# Output of a DFT surrogate for known or invented materials

[ML-r2SCAN+rVV10] CoPt (001) grown on XeIF7 (001) (remark: this method failed a lab check): work of separation per unit area = 2.13 J/m^2
[ML-r2SCAN+rVV10] two-layer SbBr3 (remark: this method failed a lab check): separation energy per unit area = 0.188 J/m^2